Predictions of a model fitted to DFT for known or invented materials (not calculations):

[ML-r2SCAN+rVV10 with HSE06 band edges] cubic K2Se(110)/tetragonal Ba3SiO5(001) interface, fit 2: ΔE_v (K2Se relative to Ba3SiO5) = -0.36 eV
[ML-r2SCAN+rVV10 with HSE06 band edges] Cmcm KCuO2(010) on R-3m Sb2Te3(0001): ΔE_v (KCuO2 relative to Sb2Te3) = -0.69 eV
[ML-r2SCAN+rVV10 with HSE06 band edges] cubic LiCl(100)/cubic ZnS(110) interface: ΔE_v (LiCl relative to ZnS) = -1.85 eV
[ML-r2SCAN+rVV10 with HSE06 band edges] Pm-3m KMgF3(100) on R-3m Sb2Te3(0001): ΔE_v (KMgF3 relative to Sb2Te3) = -4.29 eV